At the ML-r²SCAN+rVV10 with HSE06 band edges level, Na4OI2(001) (I4/mmm) on top of BaSrTi2O6(100) (I4mm) [perovskite (110)] shows a valence band step from BaSrTi2O6 to Na4OI2 of 1.63 eV.